Formula & Space group & Case & Theory & Remark & Result \\
\hline
Cr(100)/single-layer TiS$_{3}$ & - & - & ML-r²SCAN+rVV10 with HSE06 band edges & this method failed a lab check & n-type barrier height -0.02 eV \\
6H-SiC(0001) covered by Fe$_{3}$Si & - & - & ML-r²SCAN with HSE06 band edges & this method failed a lab check & n-type barrier height 0.91 eV \\
Pt(111)/BeO(11$\bar{2}$0) (wurtzite type) interface & - & - & ML-r²SCAN+rVV10 with HSE06 band edges & - & n-type barrier height 5.97 eV \\
AlGaN$_{2}$(000$\bar{1}$) covered by ErSi & - & - & ML-DFT-r2SCAN & - & areal energy density of the interface 0.48 J/m^2 \\
Zr(0001) on Sc2Si2O7(111) (thortveitite structure) & - & - & ML-r²SCAN+rVV10 with HSE06 band edges & - & n-type barrier height 1.57 eV \\
La2Hf3Ta3Si3Te12 & P6/mmm & (10-12) surface & ML-DFT-r2SCAN & - & workfunction 4.20 eV \\
LiU$_{2}$Se$_{4}$ & Fd$\bar{3}$m, cubic & - & ML-DFT-r2SCAN & - & E$_{f}$ -1.58 eV/atom \\
K2Ta2O6(O2) & P-1 & - & ML-DFT-r2SCAN & - & shear modulus μ 22.6 GPa \\
Ta$_{3}$Ti in contact with a-ZrO$_{2}$, with 2 interfacial O atoms per nm² & - & - & ML-DFT-r2SCAN & a learned potential made the glass; this method failed a lab check & gate electrode EWF 3.81 eV \\
GaAs$_{0.5625}$P$_{0.4375}$/Zn$_{0.6875}$Cd$_{0.3125}$S$_{0.375}$Se$_{0.625}$ heterojunction on a (001) GaAs substrate & - & - & ML-HSE06 + SOC & this method failed a lab check & ΔE$_{c}$ (Zn$_{0.6875}$Cd$_{0.3125}$S$_{0.375}$Se$_{0.625}$ relative to GaAs$_{0.5625}$P$_{0.4375}$) -0.41 eV \\
Mg$_{3}$Mn$_{2}$TeSe$_{3}$S & P2$_{1}$, monoclinic & - & ML-DFT-r2SCAN & - & shear modulus μ 15.6 GPa \\
Ti$_{2}$NbNi (110) & P4/mmm, tetragonal & - & ML-DFT-r2SCAN & - & workfunction 4.16 eV \\